crystal & space group & method & direct absorption coefficient at 589 nm [per μm] \\
\hline
CsPuO$_4$ & P4/mmm & ML-r²SCAN shifted to the HSE06 gap & 0.0 \\